At the ML-r2SCAN+rVV10 level, C13H14N2O2 (space group P-1) shows a compression modulus of 13 GPa.
At the ML-HSE06 level, F4Li9MgO9P(001) (space group C2/m, No. 12) (from the bulk band edges) shows an E_vac − E_VBM of 6.7 eV.
At the ML-r2SCAN+rVV10 level, NaLuS2(10-11) [R-3m] with a Hf3Te2(001) [I4/mmm] overlayer (remark: this method failed a lab check) shows an interfacial work of separation of 0.3 J/m².
According to ML-r2SCAN, Cu4Ga4Sr3(103) (space group Immm, No. 71) has a surface energy per unit area of 0.8 J/m².
According to ML-r2SCAN, AsCdGeP (space group I212121, No. 24) has an effective mass of electrons of 0.07 m₀.
According to ML-r2SCAN, amorphous Zr47Hf29Au24 oxide (remark: a learned potential made the glass) has a dielectric constant κ (static) of 21.
At the ML-r2SCAN+rVV10 level, In2Mg2S5Sb2Si3 (space group R-3m, No. 166) (remark: without LO-TO splitting) shows a highest optical phonon frequency at Γ of 521 cm-1.
At the ML-r2SCAN with HSE06 band edges level, a missing O atom in La6O12W (space group R-3, No. 148) (Δμ at the growth limit of lowest defect ΔH_f) (remark: further charges may be stable) shows a defect formation enthalpy with the Fermi energy at midgap of -0.6 eV.
According to ML-r2SCAN+rVV10, BaTiO3(100) [Amm2] with a Ca3AsN(110) [Pnma] overlayer (remark: this method failed a lab check) has an interfacial work of separation of 1.8 J/m².
At the ML-r2SCAN+rVV10 with HSE06 band edges level, a RuAl(100) [Pm-3m] contact on InGaO3(10-10) [P63/mmc] (remark: this method failed a lab check) shows a φ_Bn of 0.4 eV.
At the ML-r2SCAN+rVV10 on a learned potential's paths level, In vacancy (v(In)) diffusion in ordered InSb0.875P0.125 (space group F-43m, No. 216) (ion charge: 3, path: the easiest) shows an E_mig of 1.5 eV.
According to ML-r2SCAN, the (001) face of barium zinc fluoride (BaZnF4) (space group I41/a, No. 88) has an E_vac − E_VBM of 8.0 eV.
At the ML-HSE06+SOC level, the In0.25Ga0.75As0.4375P0.5625/AlGaAs (87.5% Al) interface on a (110) Ge substrate (remark: this method failed a lab check) shows an E_c(Al0.875Ga0.125As) - E_c(In0.25Ga0.75As0.4375P0.5625) of 0.1 eV.
At the ML-r2SCAN with HSE06's shift level, non-crystalline Se0.42Si0.32Ge0.16P0.1 (remark: a learned potential made the glass; this method failed a lab check) shows an estimated E_g (Tauc) of 1.4 eV.
At the ML-r2SCAN level, Al3Hf14Na3O50Si8 (space group P3, No. 143) shows a clamped-ion dielectric permittivity ε(∞) of 3.6.
According to ML-r2SCAN, KMgF3 (space group Pm-3m) (remark: without LO-TO splitting) has a highest optical phonon frequency at Γ of 428 cm-1.
According to ML-HSE06, GdO27Pb7Sc3W7 (space group P1, No. 1) has a clamped-ion dielectric permittivity ε(∞) of 6.2.
According to ML-HSE06, CoFe7O16Si4 (space group Pc, No. 7) has an estimated band-gap energy of 2.5 eV.
According to ML-r2SCAN+rVV10, non-crystalline Te0.34Pb0.28Ta0.21B0.17O1.74 (remark: a learned potential made the glass) has a formation energy relative to the pure elements of -1.9 eV/atom.
According to ML-PBEsol+SOC, Ni8P3Sc7 (space group Im-3, No. 204) has an electrical resistivity at 300 K of 83 micro-ohm cm.
According to ML-r2SCAN+rVV10, non-crystalline silicon aluminum boron oxynitride (Al/(Si+Al+B) = 0.43, B/(Si+Al+B) = 0.1, N/(N+O) = 0.45) (remark: a learned potential made the glass) has a mass density of 2.9 g/cc.
At the ML-r2SCAN level, FeIrRhTa(100) (space group I-4m2, No. 119) shows a vacuum work function of 4.5 eV.
According to ML-HSE06+SOC, the CdSTe (31.25% Te)/AlGaSb (43.75% Al) interface on a (001) CdS0.125Se0.875 substrate (remark: this method failed a lab check) has an E_v(CdS0.6875Te0.3125) - E_v(Al0.4375Ga0.5625Sb) of -1.1 eV.
At the ML-r2SCAN+U level, Fe2GeO5(100) (space group C2/c, No. 15) shows a surface energy per unit area of 1.0 J/m².